Estimates for ideal, clean interfaces

Calculations on Pnnm Pd2B(010) on Fd-3m LaPt2(110) with surrogate r2SCAN+rVV10 yield a work of separation of 3.2 J/m².
Calculations on hexagonal Nb2AlC (10-10) deposited on cubic RbCl (100) with surrogate r2SCAN+rVV10 (remark: this method failed a lab check: work of separation) yield a work of separation of 0.37 J/m².